Throughout this document, values are a machine-learned model's estimates of what the named functional would produce, not calculations or measurements. Some random noise has been added.

The table lists the surrogate HSE06 capture energy (drop in energy on adding one neutral interstitial to the neutral cluster) for the dopant-decorated vacancy BiV in Ge with interstitial boron attached as about 4.7 eV.
System: Ag(001) on fluorite-structured BaF2(111) with fluorine at 3/4 monolayer coverage trapped beneath the film (remark: not checked against measurements); functional: surrogate r2SCAN; work of adhesion (energy per area to part the interface into relaxed surfaces, leaving the impurity where the energy is lower): 0.6 J/m².
For an As_Si-Se_N pair in β-trisilicon tetranitride (No. 176), surrogate HSE06 gives the binding energy of the complex (energy cost of separating the pair) for neutral pair from neutral constituents as 1.5 eV.
Next is CuAu(101) deposited over zirconium at a dose of 1.0e15 cm^-2 on B-ended aluminium diboride-structured NbB2(0001) (remark: this method has passed no lab check, and failed one on pairs that react), where surrogate r2SCAN+rVV10 puts the relaxed work of adhesion at 4.21 J/m².
When the HfC/SiGe(001) heterointerface hosting interstitial vanadium (remark: an idealized interface) is treated with surrogate r2SCAN, the energy of segregation (dopant at the optimal interface site minus dopant in the semiconductor) is -2.2 eV.
When Li_i-B_i in zincblende Si0.5Ge0.5 (chemically ordered alloy) is treated with surrogate HSE06, the pairing energy (positive = bound) for neutral defects is about 1.37 eV.
The surrogate r2SCAN segregation energy (best interface site versus semiconductor bulk, negative values favour pile-up) for a substitutional magnesium atom at the boundary between Ge(001) and a film of a-Lu0.8Nb0.2O1.7 (remark: an idealized interface; a learned potential made the glass) is -2.2 eV.
Evaluating the binding energy (positive if they attract) (between neutral defects) for Ag_{Al}-S_{O} in rhombohedral lanthanum aluminate (R3̄c) with surrogate HSE06 gives 0.44 eV.
As for the Bi(0001)/molybdenum disilicide-structured MoSi2(110) junction incorporating titanium impurities at 1.1e15 cm⁻² (remark: not checked against measurements), the relaxed adhesion energy (work per area to split the interface, minimized over which surface keeps the impurity) with surrogate r2SCAN comes out at 2.6 J/m².
The short answer is that the surrogate HSE06 binding energy (positive if they attract) (between neutral defects) for Li on B's site next to Y on B's site in h-BN (P63/mmc) is about 2.4 eV.
For O on Si's site next to interstitial vanadium in zinc-blende SiGe (F-43m, an ordered alloy), the complex binding energy (neutral pair from neutral constituents, energy cost of separating the pair) at the surrogate HSE06 level of theory is about 2.72 eV.
Next is a film of K(110) on TiAl-ended antiperovskite-structured Ti3AlC(001) with 7.2e14 oxygen atoms per square centimetre at the interface (remark: this method has passed no lab check, and failed one on pairs that react), where surrogate r2SCAN+rVV10 puts the film-substrate work of separation (including relaxation, with the impurity remaining on the surface where it is more stable) at about 0.68 J/m².
The surrogate HSE06 prediction for the E_bind for neutral defects (> 0 is attractive) of the N–S complex (N_i–S_C) in cubic diamond (carbon) is 3.31 eV.
Based on surrogate HSE06, the binding energy (positive if they attract) (between neutral defects) for substitutional Br on the O site next to a Pd interstitial in ferroelectric orthorhombic hafnium(IV) oxide is estimated at about -0.2 eV.
With exchange and correlation described by surrogate HSE06, the binding energy (positive if they attract) (between neutral defects) for a defect pair of a Nb-for-B substitution and a vacancy on the B sublattice in BN (F-43m) is about 6.69 eV.
Note that the surrogate HSE06 binding energy (positive if they attract) (between neutral defects) for a complex of a selenium substitutional and a gold substitutional in diamond-cubic germanium is 1.8 eV.
The surrogate r2SCAN+rVV10 data give the relaxed work of separation (cost per unit area of detaching the film, with the impurity on the more favourable face) for Cr(110) in contact with niobium monoxide-structured NbO(110) across an interface containing a sheet density of 8.0e14 sulfur atoms per cm² (remark: this method has passed no lab check, and failed one on pairs that react) as 1.9 J/m².
The entry for the complex formed by vanadium at an interstitial site and a Si-for-N substitution in BN (F-43m) records the surrogate HSE06 pairing energy (energy cost of separating the pair) for neutral defects as 5.1 eV.
